Estimates, from a fitted model

# ML-estimated energy gap [electron-volts]; ML-estimated formation enthalpy [eV per atom]; ML-estimated isotropic shear modulus [GPa]; ML-estimated hardness [GPa]
LiSe2 (space group I-42d), 1.5 -0.66 17.1 1.75
Ba₁.₂Sr₁.₈Si₂Ag₂S₈, 3.0 -1.42 23.6 2.39
Sr₄SiOsO₈ (space group Cmmm), 1.2 -2.86 55 9.2
PdSeO, 1.1 -0.46 23.0 3.75
Li2Sn(AuS2)2, 2.4 -0.67 13.7 1.82
IrI₃, 1.5 -0.22 13.0 1.60
Al₂SiAg₂Se₆, 2.7 -0.70 18.4 2.72
RbCrGe₂S₇, 2.0 -0.74 14.2 2.34
CsPb₂Br₄.₉₈F₀.₀₂, 3.7 -1.26 7.3 0.332
Al₃SbN₂ (space group F4̄3m), 1.2 -0.91 61 8.1
CsSnBr₀.₅₇Cl₂.₄₃, 2.5 -1.57 9.6 0.54
CdHg₃S₄, 1.1 -0.36 16.3 0.81
CuCr0.31Sc1.69S4 (space group Fd-3m), 1.2 -1.52 32.5 4.09
Li5MnPSb2C4O4 (space group P21/c), 2.3 -1.03 18.9 3.49
Mg2.55Zn0.45N2, 2.7 -0.81 74 9.0
LiErS₀.₂Se₁.₈, 2.7 -1.91 29.1 2.28